Surrogate-model predictions

| Formula | Symmetry | System | Method | Result |
|---|---|---|---|---|
| monoclinic ZrO2 | P21/c | Ga on O's site next to Re on Zr's site | estimated HSE | binding energy (positive if they attract) (between neutral defects) 2.2 eV |
| c-elemental silicon | - | Mg at a substitutional site next to a Mn interstitial (Mg_Si–Mn_i) | ML-HSE | binding energy (positive if they attract) (Mg_Si(-1) + Mn_i(+1) → Mg_Si–Mn_i(0)) 2.05 eV |